According to ML-r²SCAN+rVV10 with HSE06 band edges, an orthorhombic BeSiN2(010)/cubic InP(110) heterostructure has a valence band offset ΔEv (positive if lower in the substrate) of -1.9 eV.

At the ML-DFT-r2SCAN level, RuAl4La2As3 (P-4m2) shows a formation energy of -0.8 eV per atom.